{"compound": "melt-quenched amorphous W66Sb12Se22", "method": "ML-r2SCAN with HSE06's shift", "remark": "a learned potential made the glass; this method failed a lab check", "predicted optical band gap (Tauc) [eV]": 2.21}